Neural-network predictions for real and hypothetical materials (not simulated directly).

GaInAu$_2$S$_4$ (I$\bar{4}$), gold-on-indium antisite defect by ML-r²SCAN with HSE06 band edges (remark: further charges may be stable) => charge-state transition level (0/−1) under the CBM 0.64 eV
Nb$_2$Ca$_4$O$_9$ (P2$_1$/c), rhodium incorporated on the niobium sublattice by ML-HSE06 hybrid DFT (remark: further charges may be stable) => charge-state transition level (0/−1) under the CBM 3.32 eV
AgInS2 (Pna21), Y on In's site by ML-DD-RSH-CAM (remark: further charges may be stable) => charge-state transition level (0/−1) under the CBM 0.01 eV
AlScCO (P6$_3$mc), nitrogen incorporated on the oxygen sublattice by ML-HSE06 hybrid DFT (remark: further charges may be stable) => charge-state transition level (0/−1) under the CBM 2.15 eV
Cu2CdSiSeS3 (Cm), Rb on Cd's site by ML-HSE06 hybrid DFT (remark: further charges may be stable) => charge-state transition level (0/−1) under the CBM 1.84 eV
Ga$_3$CuAs$_2$Se$_2$ (P$\bar{4}$m2), copper-site vacancy by ML-HSE06 hybrid DFT (remark: further charges may be stable) => charge-state transition level (0/−1) under the CBM 0.95 eV
Sc2ZrMoO8 (Cmmm), interstitial O by ML-r²SCAN with HSE06 band edges (remark: further charges may be stable) => charge-state transition level (0/−1) under the CBM 1.28 eV
WS$_2$ (P6$_3$/mmc), niobium incorporated on the tungsten sublattice by ML-HSE06 hybrid DFT (remark: further charges may be stable) => charge-state transition level (0/−1) under the CBM 1.52 eV
Ga$_2$AgAsSe$_2$ (I$\bar{4}$m2), carbon incorporated on the arsenic sublattice by ML-r²SCAN+rVV10 with HSE06 band edges (remark: further charges may be stable) => charge-state transition level (0/−1) under the CBM 0.90 eV
MoSeS (R3m), hydrogen in an interstitial position by ML-DD-RSH-CAM (remark: further charges may be stable) => charge-state transition level (0/−1) under the CBM 0.12 eV
Mo$_2$YSbO$_9$ (C2/c), chlorine incorporated on the oxygen sublattice by ML-r²SCAN with HSE06 band edges (remark: further charges may be stable) => charge-state transition level (0/−1) under the CBM 0.35 eV
Bi$_4$Au$_3$Y$_3$ (I$\bar{4}$3d), hydrogen in an interstitial position by ML-r²SCAN+rVV10 with HSE06 band edges (remark: further charges may be stable) => charge-state transition level (0/−1) under the CBM 0.11 eV